These calculated values have been blurred a little, so none is exact

When Ca at a Hf site next to Ca on the Hf site in m-HfO2 is calculated with approximate HSE06 (remark: the host may rearrange around Ca_Hf–Ca_Hf(0); the host may rearrange around Ca_Hf(0)), the binding energy (attraction positive) for Ca_Hf(0) + Ca_Hf(0) → Ca_Hf–Ca_Hf(0) is 0.65 eV.
When the C_Ga-C_N complex in wurtzite GaN is calculated with approximate HSE06 (remark: the host may rearrange around C_Ga–C_N(+4); C_Ga–C_N(+4) may not be converged; the host may rearrange around C_Ga–C_N(+3)), the +4/+3 thermodynamic level (from VBM) is 0.52 eV.
When a complex of a S_C substitution and the Si vacancy in 4H-SiC is calculated with approximate HSE06 (remark: S_C–v_Si can rearrange into a lower defect), the transition level above valence band (0/-1) is 1.95 eV.
When a single B atom replacing Ga paired with one N atom in place of a host As atom at nearest-neighbour distance in cubic GaAs is calculated with approximate HSE06 (remark: B_Ga–N_As(-2) has rearranged away from the named sites), the fixed-charge binding energy (q = -2) is 0.39 eV.
When a complex of Al in place of one Ga atom and a S atom occupying an O site in β-Ga2O3 is calculated with approximate HSE06, the transition level above valence band (+2/0) is 1.46 eV.
When Al on interstitial sites in charge state +1 in MgO (space group Fm-3m) (rock-salt) is calculated with approximate r2SCAN, the migration barrier (in all three dimensions) is 1.61 eV.
We ran approximate r2SCAN meta-GGA on migration of the vanadium interstitial in rutile SnO2 (space group #136) (+4 charge state, unpaired electrons: 1) and found that its migration barrier along [0 0 1] is 0.73 eV.
When the interstitial Pd atom with charge +2 in Hf0.5Zr0.5O2 in hafnia's polar orthorhombic form, with Hf and Zr in alternate (001) planes is calculated with approximate HSE06, the migration enthalpy (along [1 0 0]) is 2.14 eV.
We ran approximate HSE06 on B on the Si sublattice immediately neighbouring an extra Fe atom between lattice sites in diamond cubic Si (space group Fd-3m) and found that its transition level above valence band (+1/0) is 0.26 eV.
We ran approximate HSE06 on a single C atom replacing N as a nearest neighbour of P occupying one Si site in orthorhombic Si2N2O and found that its +1/0 ionization level above the VBM is 0.85 eV.
We ran approximate HSE06 on In on Zn's site next to Si on Zn's site in wurtzite ZnO (space group P63mc) and found that its binding energy for In_Zn(+1) + Si_Zn(+2) → In_Zn–Si_Zn(+3) is -0.64 eV.
We ran approximate r2SCAN on Li in interstitial configuration in the +1 charge state in WS2 (space group P63/mmc) (bulk 2H) and found that its rate-limiting migration barrier (within the (0 0 1) plane) is 0.02 eV.